Surrogate-model predictions

At the ML-estimated r2SCAN+rVV10 level, Pnma Co2Si(001) on P21/m ZrTe3(001) shows an ideal work of separation (W_sep) of 1.4 J m-2.

At the ML-estimated r2SCAN+rVV10 level, the CuAu3(110) [Pm-3m]/CaI2(0001) [P-3m1] interface (remark: this method failed a lab check: work of separation) shows an ideal work of separation (W_sep) of 0.4 J m-2.

At the ML-estimated r2SCAN+rVV10 level, the NiSi2(111) [Fm-3m]/Sn(110) [I41/amd] interface shows an ideal work of separation (W_sep) of 1.4 J m-2.

At the ML-estimated r2SCAN+rVV10 level, the Yb(100) [Fm-3m]/Th(100) [Fm-3m] interface shows an ideal work of separation (W_sep) of 1.6 J m-2.

According to ML-estimated r2SCAN+rVV10, the MgSe(100) [Fm-3m]/Ge(110) [Fd-3m] interface has an ideal work of separation (W_sep) of 0.6 J m-2.

According to ML-estimated r2SCAN+rVV10, the Gd2Ti2O7(110) [Fd-3m]/RbI(110) [Fm-3m] interface has an ideal work of separation (W_sep) of 0.5 J m-2.

At the ML-estimated r2SCAN+rVV10 level, the CoB(001) [Pnma]/Na2Te(111) [Fm-3m] interface (remark: this method failed a lab check: work of separation) shows an ideal work of separation (W_sep) of 0.8 J m-2.

At the ML-estimated r2SCAN+rVV10 level, the PdTe(10-10) [P63/mmc]/Au2O3(110) [Fdd2] interface (remark: this method failed a lab check: work of separation) shows an ideal work of separation (W_sep) of 2.2 J m-2.

At the ML-estimated r2SCAN+rVV10 level, the Pd3S(001) [Cmcm]/GaSe(0001) [P-6m2] interface (remark: this method failed a lab check: work of separation) shows an ideal work of separation (W_sep) of 0.9 J m-2.

At the ML-estimated r2SCAN+rVV10 level, the Mo2N(001) [I41/amd]/NbB(001) [Cmcm] interface shows an ideal work of separation (W_sep) of 4.2 J m-2.

At the ML-estimated r2SCAN+rVV10 level, the ZrO2(001) [P42/nmc]/PtS(110) [P42/mmc] interface shows an ideal work of separation (W_sep) of 1 J m-2.

At the ML-estimated r2SCAN+rVV10 level, Cr(110) in contact with C-terminated antiperovskite-structured Ti3AlC(111) (remark: this method has passed no lab check, and failed one on pairs that react) shows a separation work of 4.7 J m-2.